Estimated by a model fitted to DFT

crystal & symmetry & system & functional & remark & result \\
\hline
monoclinic hafnium oxide & P2_1/c & nitrogen-on-oxygen substitution adjacent to an interstitial cobalt atom & ML-estimated HSE & shallow levels aren't counted & E(+4/+2) - E_VBM 0.99 eV \\
cubic diamond (carbon) & - & interstitial hydrogen atom adjacent to an interstitial potassium atom & ML-HSE & shallow levels aren't counted & E(+2/+1) - E_VBM 0.53 eV \\
corundum (alumina) & - & sodium-on-aluminum substitution adjacent to a sodium-on-aluminum substitution & ML-HSE & shallow levels aren't counted & E(+2/+1) - E_VBM 0.24 eV \\
β-silicon nitride & - & boron-on-silicon substitution adjacent to an interstitial sodium atom & ML-HSE & shallow levels aren't counted & E(+1/0) - E_VBM 0.26 eV \\
alpha-beryllium oxide & - & molybdenum-on-beryllium substitution adjacent to an interstitial nitrogen atom & ML-predicted HSE & shallow levels aren't counted & E(−2/−3) - E_VBM 7.6 eV \\
alpha-quartz silica & P3_221 & aluminum-on-silicon substitution adjacent to a lithium-on-silicon substitution & ML-predicted HSE & shallow levels aren't counted & E(−3/−4) - E_VBM 5.43 eV \\
AlN (aluminum nitride) & - & beryllium-on-aluminum substitution adjacent to a sodium-on-aluminum substitution & ML-predicted HSE & shallow levels aren't counted & E(−1/−2) - E_VBM 1.75 eV \\
monoclinic ordered Hf0.5Zr0.5O2 & Pc & antimony-on-hafnium substitution adjacent to an oxygen vacancy defect, an ordered alloy & ML-HSE & shallow levels aren't counted & E(+1/−1) - E_VBM 4.19 eV \\
monoclinic zirconia & - & sodium-on-zirconium substitution adjacent to an oxygen vacancy defect & estimated HSE & shallow levels aren't counted & E(+2/+1) - E_VBM 0.43 eV \\
4H-SiC & P63mc & F on C's site next to interstitial Cr & estimated HSE & shallow levels aren't counted & E(+1/0) - E_VBM 2.21 eV \\
beta-gallium oxide & - & molybdenum-on-gallium substitution adjacent to a gallium vacancy defect & ML-predicted HSE & shallow levels aren't counted & E(+2/+1) - E_VBM 0.95 eV \\
GaN (gallium nitride) & - & yttrium-on-gallium substitution adjacent to an interstitial nickel atom & ML-estimated HSE & shallow levels aren't counted & E(+1/0) - E_VBM 1.87 eV \\
antiferrodistortive strontium titanate & - & sodium-on-strontium substitution adjacent to an interstitial manganese atom & ML-predicted HSE & shallow levels aren't counted & E(+2/+1) - E_VBM 1.57 eV \\
Cu2O & Pn-3m & Ge on Cu's site next to a vacancy of O & ML-HSE & shallow levels aren't counted & E(0/−1) - E_VBM 1.72 eV \\
bixbyite indium oxide & - & sulfur-on-oxygen substitution adjacent to an oxygen vacancy defect & ML-predicted HSE & shallow levels aren't counted & E(+8/+4) - E_VBM 0.23 eV \\
wurtzite ZnO & P63mc & Ti on Zn's site next to interstitial H & ML-estimated HSE & shallow levels aren't counted & E(+2/+1) - E_VBM 2.29 eV \\